Properties predicted by machine learning for possibly hypothetical materials (not simulated directly)

When YMg2Cu2Ni2Pt5 (space group Cmcm) is calculated with ML-DFT (r2SCAN), the resistivity at 300 K is 15.7 μΩ cm.

When Hf7Co (space group Im-3m) is calculated with ML-DFT-PBEsol, the resistivity at 300 K is 67 μΩ cm.

We ran ML-DFT (r2SCAN) on Nb$_{22}$B$_{2}$SbC$_{8}$ (space group No. 8) and found that its resistivity at 300 K is 83 μΩ cm.

When Pt$_{3}$Fe$_{4}$NbLaLi$_{2}$ (space group No. 123) is calculated with ML-DFT (r2SCAN), the resistivity at 300 K is 37.0 μΩ cm.

When Au$_{5}$La$_{4}$Ba (space group No. 123) is calculated with ML-DFT (r2SCAN), the resistivity at 300 K is 47 μΩ cm.

When IrB (space group I41md) is calculated with ML-DFT (r2SCAN), the resistivity at 300 K is 17.6 μΩ cm.

We ran ML-DFT (r2SCAN) on Ti$_{2}$Be$_{2}$Y (space group No. 139) and found that its resistivity at 300 K is 52 μΩ cm.

When BiGd$_{2}$TeAsSe (space group No. 31) is calculated with ML-DFT (r2SCAN), the resistivity at 300 K is 51 μΩ cm.

We ran ML-DFT (r2SCAN) on Ba3Li4Sn15 (space group P-6) and found that its resistivity at 300 K is 83 μΩ cm.

When Sn$_{6}$CN$_{5}$ (space group No. 12) is calculated with ML-DFT (r2SCAN), the resistivity at 300 K is 30.0 μΩ cm.

When CuNi$_{3}$Ta$_{2}$ (space group No. 38) is calculated with ML-DFT-PBEsol, the resistivity at 300 K is 40.8 μΩ cm.

When YMgGe (space group Imm2) is calculated with ML-DFT-PBEsol, the resistivity at 300 K is 41.6 μΩ cm.

We ran ML-PBEsol + SOC on TaP$_{2}$ (space group No. 12) and found that its resistivity at 300 K is 45.5 μΩ cm.

When HfC6 (space group P63/mmc) is calculated with ML-DFT-PBEsol, the resistivity at 300 K is 15.0 μΩ cm.

When Nb2Co2Ga (space group Immm) is calculated with ML-DFT (r2SCAN), the resistivity at 300 K is 44.3 μΩ cm.

When Mg4Cd4SiGe3 (space group F-43m) is calculated with ML-DFT (r2SCAN), the resistivity at 300 K is 47 μΩ cm.

When SrCa3BeAl3Ge4 (space group R3m) is calculated with ML-DFT (r2SCAN), the resistivity at 300 K is 51 μΩ cm.

We ran ML-DFT (r2SCAN) on Th$_{4}$Sm$_{2}$LaN$_{7}$ (space group No. 194) and found that its resistivity at 300 K is 38.8 μΩ cm.

We ran ML-DFT (r2SCAN) on Ga$_{4}$HF (space group No. 21) and found that its resistivity at 300 K is 40.1 μΩ cm.

When IrZn$_{3}$Sr$_{7}$ (space group No. 121) is calculated with ML-DFT (r2SCAN), the resistivity at 300 K is 71 μΩ cm.

When Bi$_{2}$NbHf (space group No. 99) is calculated with ML-DFT (r2SCAN), the resistivity at 300 K is 15.5 μΩ cm.

We ran ML-PBEsol + SOC on As2S (space group P63/mmc) and found that its resistivity at 300 K is 57 μΩ cm.

When CuV$_{2}$C (space group No. 63) is calculated with ML-DFT-PBEsol, the resistivity at 300 K is 35.4 μΩ cm.

When TlCa5I4 (space group I4/m) is calculated with ML-DFT (r2SCAN), the resistivity at 300 K is 74 μΩ cm.